Compound & Space group & Functional & Magnetisation μ_0M [T] \\
\hline
RuO2(NO2)(NO3) & P-1 & ML-r²SCAN+rVV10 & 0.00 \\